Predictions of a model fitted to DFT for possibly hypothetical materials

Sr5As2S2 in R-3m was studied in ML-HSE06, where its electronic permittivity equals 5.6.
Within ML-HSE06, BeO in Pmn21 is found to have an electronic permittivity of 2.9.
TiMo3Se8 in Cc was studied in ML-r²SCAN and r²SCAN+rVV10, where its electronic permittivity equals 14.
Fe2CdF10 in Pc was studied in ML-r²SCAN+U and HSE06, where its electronic permittivity equals 2.7.
Within ML-r²SCAN and r²SCAN+rVV10, BaTe2 in Pnma is found to have an electronic permittivity of 10.
Within ML-HSE06, HgGa2CsCl7 in Fddd is found to have an electronic permittivity of 2.7.
Within ML-HSE06, Sn2UPbS6 in R3 is found to have an electronic permittivity of 10.
Within ML-r²SCAN+U and HSE06, Cr4InCuS8 in F-43m is found to have an electronic permittivity of 8.
Within ML-r²SCANh, BiInNb2O6F8 in P21 is found to have an electronic permittivity of 2.8.
Within ML-HSE06, In8Ra8O19 in Cm is found to have an electronic permittivity of 4.1.
Within ML-HSEsol, Rb3TaSe4 in I-43m is found to have an electronic permittivity of 3.7.
Nb2Co2O7 in C2/m was studied in ML-HSE06, where its electronic permittivity equals 4.0.
Within ML-HSE06, MnBe2Te3 in Imm2 is found to have an electronic permittivity of 6.8.
Within ML-r2SCAN, LaAcO2(O2) in Cm is found to have an electronic permittivity of 4.0.
NbErO3 in Pnma was studied in ML-HSE06, on the structure from r²SCAN+U, where its electronic permittivity equals 6.0.
InCe2Na3S6 in C2/m was studied in ML-r2SCAN, where its electronic permittivity by r2SCAN equals 5.2.